Estimated by a model fitted to DFT

At the estimated HSE06 hybrid DFT level, the Cr–Bi complex (Crᵢ–Bi_C) in 4H-carborundum shows a binding energy Eb (isolated defects minus complex) for Bi_C⁺ + Crᵢ⁰ -> (Bi_C–Crᵢ)⁺ of 0.64 eV.